Machine-learning estimates, not calculations

- 4H-SiC [P63mc], 1NN complex of one F atom in an interstitial position with a single K atom replacing Si: ML-predicted HSE06 (remark: shallow levels aren't counted) ε(+2/+1) referenced to the valence band edge 0.41 eV
- θ-Al2O3 [C2/m], first-neighbour pair formed by substitutional Na on the Al site and Hf occupying one Al site: surrogate HSE06 energy lowering upon pairing, Hf_Al(-1) + Na_Al(-2) → Hf_Al–Na_Al(-3) -0.39 eV
- wurtzite GaN, vacancy of N next to interstitial Li: estimated HSE06 binding energy in the neutral charge state 1.3 eV
- wurtzite AlN, niobium substituting for aluminum beside aluminum at a nitrogen site: ML-predicted HSE06 (remark: shallow levels aren't counted) ε(+4/+2) referenced to the valence band edge 1.7 eV
- Hf0.5Zr0.5O2 in hafnia's polar orthorhombic form, with Hf and Zr in alternate (001) planes, one Si atom in place of a host Zr atom directly beside an extra H atom between lattice sites: surrogate HSE06 (remark: shallow levels aren't counted) +1/-1 ionization level above the VBM 3.71 eV
- HfO2 [Pca21], 1NN complex of the C-on-O substitution with a single W atom replacing Hf: surrogate HSE06 energy released by the reaction C_O(-2) + W_Hf(-2) → C_O–W_Hf(-4) 0.16 eV
- ZnO, interstitial Pt in the +3 charge state, wurtzite: ML-predicted HSE06 rate-limiting migration barrier 1.15 eV
- α-quartz SiO2, C on the O sublattice with the Sb_Si substitutional defect as its nearest neighbour: ML-predicted HSE06 energy released by the reaction C_O(0) + Sb_Si(+1) → C_O–Sb_Si(+1) 1.42 eV
- monoclinic Ga2O3, C at an O site next to an extra, interstitial Cu atom: estimated HSE06 (remark: shallow levels aren't counted) (+1/-1) level measured from the valence band maximum 3.11 eV
- bixbyite In2O3, Ca_In substitution next to an O atom at an interstitial site: ML-estimated HSE06 (remark: shallow levels aren't counted) transition level above valence band (0/-1) 1.66 eV
- ZrO2 [P42/nmc], Sb migration by the interstitial mechanism, tetragonal, charge -1: estimated HSE06 migration enthalpy 0.9 eV
- zinc-blende InP [F-43m], C on the P site paired with a F atom occupying a P site: ML-HSE06 stabilization energy of the pair in C_P(-1) + F_P(+1) → C_P–F_P(0) 0.43 eV
- diamond cubic Si [Fd-3m], vanadium (V, which isn't a vacancy) on Si's site next to interstitial Cl: ML-predicted HSE complex binding energy for vanadium_Si^{×} + Cl_i^{•} ⇌ (vanadium_Si-Cl_i)^{•} (positive = bound) 0.85 eV
- TiO2 [I41/amd], Sb atom at an interstitial site, q = -1, anatase: ML-r2SCAN migration barrier 1 eV